# Neural-network predictions for real and hypothetical materials (not calculations)

K2Ag2SnS4 (space group Fddd) by ML-HSE -> high-frequency dielectric constant 4.55
cubic MoW (space group No. 227), V_Mo migration, path: the easiest by ML-r2SCAN on a learned potential's paths -> migration energy barrier 1.59 eV
orthorhombic K2CuAs (space group No. 63) by ML-r²SCAN (remark: without LO-TO splitting) -> highest Γ-point phonon frequency 275 cm^-1
LaPtSbO6 (space group P-31c) by ML-r²SCAN -> effective mass of electrons 3.7 m_e
In0.1875Al0.625Ga0.1875As/GaAs0.3125P0.6875 on GaAs(001) by ML-HSE06 + SOC (remark: this method failed a lab check) -> CBM of GaAs0.3125P0.6875 relative to In0.1875Al0.625Ga0.1875As -0.08 eV
hexagonal Fe3CuNiPd38 (space group No. 189) by ML-r²SCAN -> formation enthalpy -0.04 eV per atom
crystalline Ir3Os deposited on amorphous Al2O3 by ML-r²SCAN (remark: a learned potential made the glass; this method failed a lab check) -> effective work function 5.32 eV
amorphous Ta61Al26Nb13 oxide by ML-r2SCAN+rVV10 (remark: a learned potential made the glass) -> ΔE_form -3.04 eV per atom
orthorhombic CuI2·2H2O (space group No. 60) by ML-r2SCAN and r2SCAN+rVV10 -> high-frequency dielectric constant 4.26
amorphous Si0.7Sn0.3O2 in contact with 1L WS2 by ML-r2SCAN with hybrid band edges (remark: a learned potential made the glass; this method failed a lab check) -> electron tunneling barrier 0.46 eV
monoclinic CaNiGaSn (space group No. 8) by ML-r²SCAN -> Drude plasma frequency 4.32 eV
Ba2Ni2CN2 (space group Cmce) by ML-r²SCAN -> compression modulus 70 GPa
orthorhombic Ca2NiSe3 (space group No. 62) by ML-r2SCAN and r2SCAN+rVV10 -> εs 15.7
triclinic K2RuNb3O11 (space group No. 1), O_i by ML-r2SCAN with HSE06 band edges (remark: further charges may be stable) -> trap level Et − Ev (-1/0) 1.64 eV
53.7Ta2O5–11.6B2O3–21.5BaO–13.2ZrO2 glass (mol%) by ML-r²SCAN (remark: a learned potential made the glass) -> static k value 16.5
Ni3TiO5 (space group P1), neutral O vacancy, O-rich by ML-r2SCAN+U -> E_form 4.71 eV
TiN (110)/1L PdSe2 by ML-r2SCAN+rVV10 -> ideal work of separation (unrelaxed) 2.72 J m⁻²
orthorhombic Cd2GaGeI3 (space group No. 25), (0 1 0) slab by ML-r²SCAN -> valence band maximum below the vacuum level 5.23 eV
orthorhombic Ba7As3Br3 (space group No. 69) by ML-r2SCAN+rVV10 -> Drude plasma frequency 1.92 eV
43.9SiO2–20.1Y2O3–34.1MgO–1.8B2O3 glass (mol%) by ML-r2SCAN with HSE06's shift (remark: a learned potential made the glass; this method failed a lab check) -> estimated Tauc optical gap 6.07 eV
CH3O3 (space group P21/c) by ML-r2SCAN+rVV10 -> estimated Eg 4.10 eV
cubic CaSO4 (space group No. 215) by ML-r²SCAN -> formation enthalpy -2.23 eV per atom
tetragonal Sr2GaTaO6 (space group No. 124), (1 0 0) slab, from the bulk band edges by ML-HSE -> valence band maximum below the vacuum level 7.46 eV
Pm-3m KMgF3(100) on Fd-3m C(110), fit 3 by ML-r2SCAN+rVV10 with HSE06 band edges -> VBM of KMgF3 relative to C -2.18 eV
tetragonal Y3RuPd2 (space group No. 123) by ML-r²SCAN -> formation enthalpy -0.73 eV per atom
Si0.8Y0.2O1.655N0.164 glass by ML-HSE (remark: a learned potential made the glass) -> estimated bandgap energy with band tails included 5.10 eV
AlSb (110)/Rb2CaH4 (001) junction by ML-r2SCAN+rVV10 with HSE06 band edges -> VBM of AlSb relative to Rb2CaH4 1.09 eV
Y solute in Cu at 650 K by ML-r²SCAN -> grain boundary segregation free energy -1.43 eV
R-3m As(0001) on F-43m CdSe(110) by ML-r2SCAN+rVV10 with HSE06 band edges (remark: this method failed a lab check) -> Schottky barrier to the conduction band -0.01 eV
Zr0.57Al0.25Y0.18O0.949N0.557 glass by ML-r2SCAN+rVV10 (remark: a learned potential made the glass) -> modulus of elasticity 140 GPa
Si0.5Sr0.34Y0.16O1.053N0.351 glass by ML-r²SCAN (remark: a learned potential made the glass) -> energy of formation per atom -2.74 eV per atom
orthorhombic PrMgIn (space group No. 62) by ML-r²SCAN -> formation enthalpy -0.53 eV per atom